# Surrogate-model predictions for materials that may not exist

[ML-r2SCAN, quasi-harmonic to first order] AlO₃Sb (Pmmm, No. 47): average linear CTE at 300 K (r2SCAN) = 6.3 10⁻⁶/K
[ML-r2SCAN with HSE06 band edges] Ba2Zn3F10 (C2/m), F vacancy (remark: further charges may be stable): (0/+1) donor level above the valence band = 5.34 eV
[ML-HSE06] LaMgO₆RuSr (Pm, No. 6): estimated bandgap energy = 2.62 eV
[ML-r2SCAN] Fe₆₄MnSi₆₃ (Pm3̄m, No. 221): bulk elastic modulus = 259 GPa
[ML-r2SCAN+rVV10] Y (0001) coating on TaN (001) (rock salt type) (remark: this method failed a lab check): work of interfacial separation per unit area = 2.83 J/m²
[ML-PBEsol] GeHf₂N₂Te (P6₃/mcm, No. 193): rigidity modulus = 46.8 GPa
[ML-r2SCAN on a learned potential's paths] In₂O₆ScY (P6₃cm, No. 185), yttrium vacancy hopping, ion charge: 3, path: the easiest: Em = 3.07 eV
[ML-r2SCAN+rVV10] S₃₈Ti₂₉Yb₄Zn₂ (Fmm2, No. 42) (remark: without LO-TO splitting): ω_max(Γ) = 432 cm^-1
[ML-r2SCAN] ClEuO₃Te(010) (Pnma, No. 62): γ_surf = 0.33 J/m²
[ML-HSE06] CrO₆W (P2₁/m, No. 11): estimated bandgap energy = 2.94 eV
[ML-r2SCAN] Cd₃Na₅P₅Zn₂ (P2₁/c, No. 14): ε∞ = 9.0
[ML-r2SCAN+rVV10] a-In₄₁Sb₂₃Nb₁₉As₁₇ (remark: a learned potential made the glass): volumetric mass density = 6.88 g/cm³
[ML-r2SCAN+U] AgP4O10 (Cm): average electron effective mass = 12.2 m_e
[ML-r2SCAN] AgCaCu (P2₁/c, No. 14) (remark: without LO-TO splitting): ω_max(Γ) = 219 cm^-1
[ML-r2SCAN] Fe2ZrO5 (Cmcm), at 300 K: isotopically pure κph = 6.9 W m-1 K-1
[ML-r2SCAN] As₂Rb₂Si (Ibam, No. 72) (remark: without LO-TO splitting): ω_max(Γ) = 417 cm^-1
[ML-RPBE] FeRh5Ge2 (Cmmm), (221) surface: Ead of S using RPBE = -1.72 eV
[ML-r2SCAN+rVV10] Ag2CdS2 (P21/c), at 300 K: isotopically pure κph = 0.46 W m-1 K-1
[ML-r2SCAN] amorphous Nb59B18Si17Ni6 (remark: a learned potential made the glass): formation energy per atom (E_form) = -0.33 eV per atom
[an ML model of a dielectric-dependent hybrid with spin–orbit coupling] PbHf₀.₇₅Ti₀.₂₅O₃–Y₀.₅Bi₀.₅ScO₃ heterointerface grown on AgTaO₃(001) (remark: this method failed a lab check): barrier height for electrons going from the first layer to the second layer = 1.15 eV
[ML-PBEsol] Cr₅Mo₉Ta₁₀ (P3̄m1, No. 164): ρ(300 K) = 14.0 μΩ·cm
[ML-HSE06] LiO₈RuW₂ (R3m, No. 160): ε∞ = 6.46
[ML-r2SCAN] a-SiO₂-Al₂O₃-TiO₂ (molar ratio 63.6:13.6:22.7) (remark: a learned potential made the glass): estimated electronic band gap taking tail states into account = 3.14 eV
[ML-HSE06] MgNi₉O₁₀ (P1̄, No. 2): ε∞ = 4.75